# ML estimates for materials that may not exist (not simulated directly)

formula; symmetry; functional; predicted band gap [eV]
Y6Cu6Mo2Ru; C2/m; ML-DFT-r2SCAN; 0.00
Ba5Ca5In3Ga2Sn5; F-43m; ML-DFT-r2SCAN; 0.00